Values estimated by a neural network (not simulated directly)

[ML-r²SCAN] KHg(CO3)F in P-6c2: static dielectric constant κ = 7.5
[ML-RPBE] PbCoSe2 in P-6m2, (0001) surface: RPBE adsorption energy of CO = -0.31 eV
[ML-r²SCAN] Y5Pd4Si6 in Immm: plasma energy = 2.28 eV
[ML-r²SCAN] AgCa2F5 in Cmcm: hole effective mass = 5.6 mₑ
[ML-HSE06] Ac2MgHfSe6 in P21/c: estimated band-gap energy = 2.23 eV
[ML-r²SCAN with HSE06 band edges] Ag2BeSiS4 in I-4, Si antisite on the S site (remark: further charges may be stable): acceptor level (0/−) above E_v = 1.80 eV
[ML-r²SCAN] Li3FeOsRu3 in P212121, (010) face: surface energy γ = 1.18 J/m²
[ML-r²SCAN+rVV10 with HSE06 band edges] cubic HfN(100) deposited on tetragonal AgLaOS(102) (remark: this method failed a lab check): φ_Bn = 0.00 eV
[ML-r²SCAN+rVV10] TiO2(100) [P42/mnm] on a hexagonal TiSi2(10-12) substrate (remark: this method failed a lab check): work of separation = 1.57 J/m²
[ML-r²SCAN] Ba2NiRuP2 in P-6m2, neutral Ni vacancy, Ni-rich: energy of formation = 0.52 eV
[ML-r²SCAN] N in Ti at 850 K: free energy of solute segregation to grain boundaries = -0.04 eV
[ML-r²SCAN with HSE06 band edges] ZrOs2 on an O-terminated diamond(111) substrate (remark: this method failed a lab check): φ_Bn = 3.87 eV